Q: What does ML-r2SCAN+rVV10 with HSE06 band edges give for an Al dopant on a Mg site (AlMg) in MgCdZn$_2$Te$_4$ [I$\bar{4}$2m, no. 121] (remark: further charges may be stable)?
A: The (+/0) thermodynamic transition level above the valence band edge is 2.24 eV.

Task: estimate the ML-r2SCAN meta-GGA result for Ba3Co on amorphous SiO2 (remark: a learned potential made the glass; this method failed a lab check).
Answer: effective metal work function 2.79 eV

Task: estimate the ML-r2SCAN+rVV10 result for a neutral Se vacancy (VSe) in Ta$_3$WSe$_8$ [Cm, no. 8] (Se-rich growth conditions).
Answer: formation energy 2.79 eV

Q: What does ML-r2SCAN meta-GGA give for LaY$_4$ [Cmmm, no. 65]?
A: The predicted bandgap is 0.00 eV.

Q: What does ML-r2SCAN meta-GGA give for the (1 0 0) surface of Ag$_6$Se$_2$S [C2/c, no. 15] (from the bulk band edges)?
A: The ionization potential is 5.41 eV.

Task: estimate the ML-r2SCAN+rVV10 result for ScAl$_3$C$_3$(0001) covered by ScNi$_2$(100) (remark: this method failed a lab check).
Answer: work per unit area to separate the interface into two free surfaces 3.13 J m⁻²

Task: estimate the ML-r2SCAN+rVV10 result for Pnma Co2Si(100) on Fm-3m Cs2GeF6(110) (remark: this method failed a lab check).
Answer: work per unit area to separate the interface into two free surfaces 0.56 J m⁻²

Task: estimate the ML-r2SCAN+rVV10 result for tetragonal germanium dioxide (100) covered by indium arsenide (111)A (remark: this method failed a lab check).
Answer: work per unit area to separate the interface into two free surfaces 0.59 J m⁻²

Task: estimate the ML-r2SCAN+rVV10 result for a neutral Pd vacancy (VPd) in Ag$_2$PdCr$_2$S$_6$ [C2/m, no. 12] (Pd-rich growth conditions).
Answer: formation energy 3.43 eV

Q: What does ML-HSE06, on the structure from r2SCAN give for LiYO$_2$ [Pnma, no. 62]?
A: The HSE06 electronic dielectric constant is 3.32.

Task: estimate the ML-r2SCAN+rVV10 result for Sn$_7$PbSe$_6$O$_2$ [P1, no. 1] (remark: without LO-TO splitting).
Answer: ω$_{max}$(Γ) 469 1/cm

Task: estimate the ML-r2SCAN+U result for the (01-12) surface of CaNiF6 [R-3m] (from the bulk band edges).
Answer: ionization potential 9.89 eV